ML estimates for real and hypothetical materials (not first-principles results)

ML-r2SCAN with HSE06 band edges run on Li4GeO4 [Cmcm], Sb on Ge's site, in the growth that favours it most (remark: further charges may be stable) finished: formation energy for E_F in the middle of the band gap = 0.8 eV
ML-r2SCAN+rVV10 with HSE06 band edges run on monolayer ZrS3 on Re(10-10) (remark: this method failed a lab check) finished: Schottky barrier Φ_n = 0.1 eV
ML-DFT-HSE06 run on B2O6RbTa [Pna21, #33] finished: estimated energy band gap = 5.5 eV
ML-r2SCAN+rVV10 run on P63/mmc MnAs(10-10) on Pm-3m YB6(111) (remark: this method failed a lab check) finished: work of separation per unit area = 1.1 J m⁻²
ML-r2SCAN on a learned potential's paths run on scandium lead nitride (Sc3PbN) [Pm-3m, #221], migration of the N interstitial, path: the easiest finished: migration barrier = 1.4 eV
ML-r2SCAN+rVV10 run on InSiTe3 (0001)/FePt (001) junction (remark: this method failed a lab check) finished: work of separation per unit area = 2.0 J m⁻²
ML-RPBE run on thulium sulfide (Tm3S4) [Cmmm, #65], (001)-oriented surface finished: RPBE-calculated carbon adsorption energy ΔE_C* = 3.8 eV
ML-r2SCAN+rVV10 run on BGaS3 [P21/c, #14] finished: effective mass of electrons = 1.0 m_0
ML-DFT-r2SCAN run on Al0.93Bi0.07O1.5 glass (remark: a learned potential made the glass) finished: static relative permittivity = 10
ML-r2SCAN+rVV10 run on palladium platinum sulfide (Pd3Pt2S10) [R-3c, #167], (11-20)-oriented surface, from the bulk band edges finished: valence band maximum below the vacuum level = 6.1 eV
ML-r2SCAN+rVV10 run on amorphous Sb26Si16S58 (remark: a learned potential made the glass) finished: ρ = 3.2 g/cm3
ML-DFT-r2SCAN run on AsHMgSr [P3m1, #156] finished: effective mass of electrons = 0.5 m_0
ML-r2SCAN+rVV10 run on LaS6SbTi (111) [Pnma, #62] finished: specific surface energy = 0.5 J m⁻²
ML-DFT-r2SCAN run on a-HfO2 with a crystalline RhW metal gate, with 4.5 O/nm² at the interface (remark: a learned potential made the glass) finished: ideal work of separation with unrelaxed surfaces = 2.7 J m⁻²
ML-r2SCAN+rVV10 with HSE06 band edges run on Ti-Ni-Bi compound Ti3Ni4Bi4 [I-42m, #121], Ni_Bi center, at the chemical potential limit most favorable to the defect (remark: further charges may be stable) finished: formation energy for E_F in the middle of the band gap = 3.4 eV
ML-DFT-r2SCAN run on Au4Hf2Pd4SnZr [R-3m, #166] finished: compression modulus = 156 GPa
ML-DFT-r2SCAN run on O26Si2Sn7Ti4 (010) [Cmmm, #65], from the bulk band edges finished: valence band maximum below the vacuum level = 7.9 eV
ML-r2SCAN+U run on nickel scandium tin oxide (NiSc2SnO6) [R3, #146] finished: estimated energy band gap = 3.9 eV
an ML model of a learned potential run on amorphous Al52Ta33Y15 oxynitride with 36% N finished: ρ = 5.5 g/cm3
ML-DFT-HSE06 run on nickel scandium tantalum oxide (Ni2ScTaO6) [R3, #146], (11-20)-oriented surface, from the bulk band edges finished: valence band maximum below the vacuum level = 7.8 eV
ML-r2SCAN with HSE06 band edges run on silver scandium selenide (AgScSe2) [I-42d, #122], Mn_Sc center, at the chemical potential limit most favorable to the defect (remark: further charges may be stable) finished: formation energy for E_F in the middle of the band gap = 0.1 eV
ML-r2SCAN+rVV10 with HSE06 band edges run on TiAl (101)/MgAl2O4 (001) finished: Schottky barrier Φ_n = 2.7 eV
ML-r2SCAN+rVV10 run on TlSbBr4 [C2/c] finished: effective mass of electrons = 0.8 m_0
an ML model of the study of a defect (r2SCAN, against HSE06's band edges) run on AlBP2 [P-4m2, #115], F_i center (remark: further charges may be stable) finished: defect formation energy for a midgap Fermi level, minimized over the allowed atomic chemical potentials = 2.9 eV